Machine-learning estimates for real and hypothetical materials.

Compound & Symmetry & Functional & Result \\
\hline
C14H12Br2Mg2Pb & P-43m & ML-r²SCAN+rVV10 shifted to the HSE06 gap & direct-transition absorption coefficient α(589 nm) 0.0 per μm \\
YCaPS & Pmmn, no. 59 & ML-r²SCAN shifted to the HSE06 gap & long-wavelength Δn 0.160 \\
ordered ZnSn$_{0.5}$Si$_{0.5}$P$_{2}$ & I$\bar{4}$, no. 82 & ML-HSE06 & net magnetic moment μ 0.000 μB/atom \\
PbMgCa & P4/mmm, no. 123 & ML-r²SCAN & elastic modulus (E) 73 GPa \\
NpGaAcO$_{6}$ & P$\bar{1}$, no. 2 & ML-r²SCAN+U & single-crystal elastic constant C11 193 GPa \\
Sn$_{3}$Y$_{7}$C$_{2}$ & I4/mmm, no. 139 & ML-r²SCAN & color coordinate L* 72.8 \\
Ag₂BeSiS₄ & I4̄, #82 & ML-r²SCANh, of the electrons alone, at long wavelengths & index of refraction 2.36 \\
La4Au3Ga & R-3m & ML-r²SCAN & E$_{coh}$ 4.38 eV per atom \\